Rough figures, taken from calculations and perturbed at random.

For Te_Ge or Te_Si at the interface between Si and the Si0.75Ge0.25(001) substrate (sheet concentration of 1.66×10¹⁴ atoms/cm²) (remark: the alloy is an ordered stand-in), approximate r2SCAN gives the energy relative to the main interface site (in place of Si, in the third atomic layer of Si0.75Ge0.25) as 0.0 eV.
If approximate r2SCAN is used for a defect pair of substitutional O on the S site and a W vacancy in 2H-WS2, the resulting lowest energy found relative to the nearest pair (charge 0, 4.6 Å apart) is 0.27 eV.
We consider C on O's site next to Mg on Hf's site in HfO2 (Pca21), for which the approximate HSE06 metastable transition level above valence band (+1/0) is 4.2 eV.
Method: approximate r2SCAN; property: transition level above valence band (0/-3); structure: a defect pair of substitutional N on the O site and an In vacancy in monoclinic InGaZnO4 (P2/m, No. 10, ordered alloy); value: 1.59 eV.
For Pt hopping between interstitial positions in zinc-blende InP (q = +1, unpaired electrons: 1), we find the approximate HSE06 migration barrier (in all three dimensions) to be 1.29 eV.
In the approximate HSE06 description of C on O's site next to Ge on Ga's site in beta-Ga2O3 (C2/m), the transition level below conduction band (0/-1) is 1.0 eV.
What does approximate r²SCAN+rVV10 give for the work of separation of Mo3Ge(111) deposited on Pd3P2S8(0001) (remark: this method failed a lab check: work of separation)? 2.77 J/m².
The migration barrier (in all three dimensions) obtained with approximate r2SCAN for F hopping between interstitial positions in zinc-blende GaAs (q = -1) is 1.22 eV.
Question: For a defect pair of a substitutional Bi dopant and a substitutional P dopant in diamond cubic Si (Fd-3m, No. 227), what is the binding energy (positive if they attract) (between neutral defects) in approximate HSE06? Answer: about 0.7 eV.
According to approximate HSE06, the binding energy (positive if they attract) (between neutral defects) for a defect pair of substitutional Hf on the Si site and a Si vacancy in α-quartz SiO2 (remark: Hf_Si–v_Si can rearrange into a lower defect) equals 2.08 eV.
With exchange and correlation described by approximate HSE06, the metastable transition level below conduction band (+7/+6) for a defect pair of substitutional S on the O site and substitutional S on the O site in monoclinic HfO2 (remark: S_O–S_O(+6) may not be converged; the host may rearrange around S_O–S_O(+6); a level of S_O–S_O may be missing) is about 5.44 eV.
When Ta(110) deposited on Nb2O5(001) (remark: this method failed a lab check: work of separation) is treated with approximate r²SCAN+rVV10, the work of separation is about 2.38 J/m².
Entry for He hopping between interstitial positions in bulk 2H-WSe2 (q = 0): approximate HSE06 migration barrier (within the (0 0 1) plane) = 1.02 eV.
In this work, the segregation energy (from the interior of GaN) for H_i at the AlN/GaN(0001) heterointerface (sheet concentration of 2.85×10¹⁴ atoms/cm²) at the approximate HSE06 level is about -0.09 eV.
